Machine-learning estimates, not calculations

| Crystal | Theory | Remark | Work of separation [J/m²] |
|---|---|---|---|
| hexagonal Hf5Si3 (0001) deposited on orthorhombic AgCuS (001) | estimated r2SCAN+rVV10 | this method failed a lab check: work of separation | 3.5 |
| tetragonal WSi2 (101) deposited on trigonal SrSb2O6 (11-20) | estimated r2SCAN+rVV10 | this method failed a lab check: work of separation | 2.51 |
| cubic Fe (110) deposited on tetragonal ZnSnP2 (110) | estimated r2SCAN+rVV10 | this method failed a lab check: work of separation | 2.76 |
| hexagonal Pd2Si (11-21) deposited on orthorhombic Hf3AlN (001) | estimated r2SCAN+rVV10 | - | 3.44 |
| MoSi2-type TaNi2 (112) deposited on tetragonal MoSi2 (001) | estimated r2SCAN+rVV10 | - | 4.97 |
| P63/mmc Sm(0001) on Cmce KO(111) | estimated r2SCAN+rVV10 | this method failed a lab check: work of separation | 0.42 |
| L10 NbIr (100) deposited on tetragonal Hf5Te4 (110) | estimated r2SCAN+rVV10 | - | 2.86 |
| PbFCl-type LaSF (001) deposited on perovskite CaSnO3 (010) | estimated r2SCAN+rVV10 | - | 1.33 |